Machine-learning estimates.

ML-r²SCAN gives cubic URhIn(331) surface (F-43m) a surface energy of 1.4 J/m². ML-r2SCAN+rVV10 predicts that the (0001) surface of Ac4Se2Cl3 (P-3m1) has a surface energy of 0.1 J/m².